ML estimates (not first-principles results)

Au3Ag10Zn9Mn6Ca2 (P4/mmm, no. 123) was studied in ML-DFT (r2SCAN), where its bulk over shear modulus equals 3.00.